# Learned estimates of DFT results for known or invented materials (not first-principles results)

Calculations on Ba3TaF11 (space group Cmcm) (at 300 K) with ML-DFT (r2SCAN) yield a lattice thermal conductivity of 0.8 W/(m K).

With ML-r2SCAN+rVV10, we obtain for Be3GeP2Te2 (space group P-4m2) a hole mass (along c) of 0.9 m_e.

With ML-DFT (r2SCAN), we obtain for keutschite (Cu2AgAsS4) (absolute temperature 300 K) a median free path (heat carriers) of 15 nm.

Calculations on Sc4Ir4Sr (space group P4_2/n) with ML-DFT (r2SCAN) yield an interband ε2 (0.75 eV) of 38.